Machine-learning estimates.

compound, symmetry, functional, remark, result
melt-quenched amorphous Si₀.₇₆La₀.₂₄O₁.₄₁₄N₀.₃₁, -, ML-DFT-r2SCAN, a learned potential made the glass, predicted band gap Eg including band-tail states 3.59 eV
"LaScₓY₁₋ₓO₃ (x = 0.25)/Ba₀.₅Ca₀.₅Hf₀.₂₅Ti₀.₇₅O₃ interface, pseudomorphic on Ba₀.₅Sr₀.₅TiO₃(001)", -, an ML model of a dielectric-dependent hybrid with spin–orbit coupling, this method failed a lab check, valence band lineup (first layer measured from the second layer) 0.02 eV
MnGaNi, I4/mmm, ML-DFT-HSE06, -, predicted band gap 0.00 eV
"In₀.₈₇₅Al₀.₁₂₅As₀.₃₇₅P₀.₆₂₅/ZnSe₁₋ₓTeₓ (x = 0.6875) interface, pseudomorphic on InP(001)", -, ML-HSE06 with spin–orbit coupling, this method failed a lab check, conduction band lineup (second layer measured from the first layer) 0.75 eV